Surrogate-model predictions

When a CsAuCl3(001)/cubic C(100) stack is calculated with ML-r2SCAN+rVV10, the work of separation (WoS) is 0.2 J/m2.
When a Ta2N(10-10)/AlN(10-10) stack is calculated with ML-r2SCAN+rVV10 (remark: this method failed a lab check: work of separation), the work of separation (WoS) is 2.74 J/m2.
When a KLaO2(10-14)/SrTiN2(001) stack is calculated with ML-r2SCAN+rVV10, the work of separation (WoS) is 1.51 J/m2.
We ran ML-r2SCAN+rVV10 on Au(111) on top of TaC(001) (remark: this method has passed no lab check, and failed one on pairs that react) and found that its interfacial cleavage energy is 1.83 J/m2.